Estimated by a model fitted to DFT

Crystal, Space group, Case, Method, Remark, Result
bulk 2H-WS2, -, nearest-neighbour pair of a vacancy on the W sublattice and interstitial Ni, ML-estimated HSE06, shallow levels aren't counted, transition level for 0/-1 relative to the VBM 0.52 eV
alpha-CaF2, -, V_F vacancy next to a Cu_i interstitial, ML-HSE06, shallow levels aren't counted, +2/+1 level relative to the VBM 6.38 eV
hexagonal La2O3, P-3m1, As_O substitutional defect and the H_i defect side by side, estimated HSE06, shallow levels aren't counted, "+4/+2 level, VBM-referenced 1.84 eV"
monoclinic HfO2, P21/c, Nb on Hf's site next to Ta on Hf's site, ML-HSE06, shallow levels aren't counted, position of the -1/-2 level above the VBM 5.38 eV
4H-SiC, -, In on C's site next to interstitial N, ML-estimated HSE06, shallow levels aren't counted, +2/+1 ionization level above the VBM 0.77 eV
anatase TiO2, -, C on O's site next to interstitial Be, ML-HSE06, shallow levels aren't counted, ε(+8/+6) above the valence band maximum 2.24 eV
α-SnO, P4/nmm, Ga_Sn substitutional defect directly beside one Be atom in place of a host Sn atom, estimated HSE06, shallow levels aren't counted, ε(+1/0) above the valence band maximum 0.14 eV
cubic In2O3, -, N_O substitution beside Be at an In site, estimated HSE06, shallow levels aren't counted, transition level for +3/+2 relative to the VBM 1.22 eV
bromellite (BeO), -, Se on O's site next to W on Be's site, estimated HSE06, shallow levels aren't counted, transition level above valence band (+1/0) 5.79 eV
zinc-blende GaSb, -, Se_Sb-Li_i pair, ML-HSE06, shallow levels aren't counted, ε(+2/0) referenced to the valence band edge 0.55 eV
wurtzite GaN, -, Sc_Ga-Fe_i complex, ML-estimated HSE06, shallow levels aren't counted, E(+2/+1) − E_VBM 0.89 eV
rhombohedral LaAlO3, -, single Cl atom replacing O directly beside an empty Al lattice site, estimated HSE06, shallow levels aren't counted, position of the +2/+1 level above the VBM 0.67 eV
diamond cubic Si, -, Li_i-Mn_i pair, ML-HSE06, shallow levels aren't counted, transition level above valence band (+1/0) 0.95 eV
monoclinic ZrO2, -, empty Zr lattice site directly beside the Be-on-Zr substitution, surrogate HSE06, shallow levels aren't counted, transition level above valence band (0/-1) 1.6 eV
"Hf0.5Zr0.5O2 in hafnia's polar orthorhombic form, with Hf and Zr in alternate (001) planes", -, complex of Mg substituting for Zr and S occupying one O site at nearest-neighbour separation, ML-predicted HSE06, shallow levels aren't counted, ε(+4/+2) above the valence band maximum 1.63 eV
α-Al2O3, -, O interstitial in the first coordination shell of a single Cl atom replacing O, ML-predicted HSE06, shallow levels aren't counted, (+2/+1) level measured from the valence band maximum 0.76 eV
α-quartz SiO2, -, nearest-neighbor pair of strontium substituting for silicon and carbon replacing an oxygen atom, ML-HSE06, shallow levels aren't counted, energy of the -1/-2 transition above the valence band top 5.78 eV
cubic Sc2O3, -, vacancy on the Sc site beside Y on the Sc site, estimated HSE06, shallow levels aren't counted, +1/0 thermodynamic level (from VBM) 0.96 eV
cubic BN, -, 1NN complex of a single C atom replacing N with Ni occupying one B site, ML-estimated HSE06, shallow levels aren't counted, 0/-1 level relative to the VBM 2.17 eV
wurtzite AlN, -, substitutional Ga on the N sublattice beside substitutional Fe on the Al sublattice, surrogate HSE06, shallow levels aren't counted, +3/+2 charge-state transition energy above the VBM 1.27 eV
β-Ga2O3, -, single C interstitial adjacent to W at a site normally held by Ga, ML-predicted HSE06, shallow levels aren't counted, (+4/+3) level measured from the valence band maximum 1.39 eV
zinc-blende GaAs, -, Ni_i defect directly beside Zn at a site normally held by Ga, ML-estimated HSE06, shallow levels aren't counted, transition level for +1/0 relative to the VBM 0.37 eV
InGaZnO4, P2/m, "complex of barium substituting for zinc and zinc substituting for gallium, an ordered alloy", ML-estimated HSE06, shallow levels aren't counted, location of ε(+1/0) above the valence band edge 0.51 eV
HfSiO4, I41/amd, Fe_Si-Ge_Hf complex, ML-HSE06, shallow levels aren't counted, (0/-1) level measured from the valence band maximum 1.72 eV